Estimates, from a fitted model

For each compound: ML-estimated bulk modulus [GPa]; ML-estimated shear modulus [GPa]; ML-estimated maximum zone-centre phonon frequency [THz]
NdFeAsO0.91F0.09, 96, 49, 14.0
Ga3K9O29P8, 36.6, 21, 34.9
BeCrO4, 36.6, 26, 32.0
HfNSiTm, 166, 100, 16.3
Si0.26Sn0.74O2, 217, 110, 27.4
Au0.97Cu0.03Sb, 71, 18, 4.46
As2Sn, 51, 30, 6.59
CNNbV, 301, 180, 21.0
Cu2O6WZn, 96, 39, 26.5
Sr(BrO3)2 (strontium bromate), 31.9, 16, 24.8
Dy0.5Y0.5H3 (R-3c), 78, 50, 47.2
As5PZn6, 70, 40, 9.54
Si4Ir5, 248, 100, 13.3
F6GeMn (Fm-3m, cubic), 36.0, 26, 20.3
Sn4.008P2.88Mg0.04, 50, 33, 7.56
Au0.47Fe0.53, 148, 50, 6.59
Mn3C2, 203, 120, 20.6
CdHo2Se4Te4Zn4, 43.9, 21, 7.07
V2CS, 198, 110, 19.5
O4P2Si, 28.1, 24, 34.7
Co2Mg6Sr3Tb4, 33.8, 18, 6.87
Eu2ZnSn2Pt, 59, 31, 5.65
Sn(Ga3S4)2, 39.4, 22, 11.7
LaMn0.38Ga0.62O3 (Pnma, orthorhombic), 159, 69, 20.2
Al2Hf2O11Rb2Sm2, 134, 79, 24.5
Co2NdO5, 155, 62, 21.0
CsFeSiO4, 46.4, 24, 31.2
C4Hf3O, 249, 170, 26.2
Ni(BrO3)2 (nickel(II) bromate), 32.0, 21, 27.3
Fe3O9Si9Te2, 71, 44, 26.6
Ag3AlB2O6, 122, 42, 37.2
C2Te2, 25.9, 17, 23.2